# ML estimates

ML-DFT-r2SCAN run on Ti3Pd5/ZnS(110) interface finished: interface energy per unit area = 0.40 J/m²
ML-DFT-r2SCAN run on V3Pd/6H-SiC(0001) interface finished: interface energy per unit area = 1.44 J/m²
ML-DFT-r2SCAN run on TaSi2/SiGe(001) interface finished: interface energy per unit area = 1.67 J/m²
ML-DFT-r2SCAN run on YPd3/Ga2AsSb(001) interface finished: interface energy per unit area = 0.16 J/m²
ML-DFT-r2SCAN run on VAu2/c-BN(001) interface finished: interface energy per unit area = 3.78 J/m²
ML-DFT-r2SCAN run on Mg2Cu on Ge(110) finished: interface energy per unit area = 0.46 J/m²
ML-DFT-r2SCAN run on Hf2Cu/6H-SiC(0001) interface finished: interface energy per unit area = 0.99 J/m²
ML-DFT-r2SCAN run on Fe3Si on β-Ga2O3(100) finished: interface energy per unit area = 2.34 J/m²
ML-DFT-r2SCAN run on TiRh3/BP(110) interface finished: interface energy per unit area = 0.96 J/m²
ML-DFT-r2SCAN run on LuSi/InP(001) interface finished: interface energy per unit area = -0.28 J/m²
ML-DFT-r2SCAN run on Pt2Sn3/CdSe(000-1) interface finished: interface energy per unit area = 0.67 J/m²
ML-DFT-r2SCAN run on YH2/CdS(000-1) interface finished: interface energy per unit area = -1.94 J/m²
ML-DFT-r2SCAN run on AuPb2/AlN(10-10) interface finished: interface energy per unit area = 2.09 J/m²
ML-DFT-r2SCAN run on CoSn2 on AlN(0001) finished: interface energy per unit area = 1.81 J/m²
ML-DFT-r2SCAN run on ScGe/ZnS(001) interface finished: interface energy per unit area = -1.00 J/m²
ML-DFT-r2SCAN run on TaV2 on AlAs(001) finished: interface energy per unit area = 0.62 J/m²
ML-DFT-r2SCAN run on ZrNi/CdSe(0001) interface finished: interface energy per unit area = -0.43 J/m²
ML-DFT-r2SCAN run on TaB2/InGaAs2(001) interface finished: interface energy per unit area = 1.31 J/m²
ML-DFT-r2SCAN run on Er5Si3 on Si(001) finished: interface energy per unit area = 0.66 J/m²
ML-DFT-r2SCAN run on NbSn2 on InGaP2(001) finished: interface energy per unit area = 0.72 J/m²
ML-DFT-r2SCAN run on Lu5Si3/BAs(001) interface finished: interface energy per unit area = 0.16 J/m²
ML-DFT-r2SCAN run on ScP/diamond(111) interface finished: interface energy per unit area = 3.29 J/m²
ML-DFT-r2SCAN run on Na/AlGaN2(10-10) interface finished: interface energy per unit area = 1.34 J/m²
ML-DFT-r2SCAN run on PtGa2/InP(001) interface finished: interface energy per unit area = 0.76 J/m²